Estimated by a model fitted to DFT

compound, system, theory, "binding energy of the complex ((Hf_Ge–W_Ge)⁰ from Hf_Ge⁰ + W_Ge⁰, energy released on pairing) [eV]"
alpha-quartz germania, tungsten–hafnium defect pair (W_Ge–Hf_Ge), ML-HSE06, 0.31